Machine-learning estimates for known or invented materials.

Compound; Symmetry; Theory; Bulk modulus K [GPa]
rhombohedral Tc3GeAs6; R-3m, rhombohedral; ML-DFT (r2SCAN); 149
monoclinic Sr8Hf4TiSn3O24; C2, monoclinic; ML-DFT (r2SCAN); 168